Learned estimates of DFT results for materials that may not exist.

ML-r²SCANh, of the electrons alone, at long wavelengths run on LiBa2Al(CN2)4 (space group Pban, #50) finished: n = 1.8
ML-HSE06 run on thallium barium telluride (Tl2BaTe2) (space group P-3m1, #164) finished: estimated minimum direct band gap with spin-orbit coupling = 1.6 eV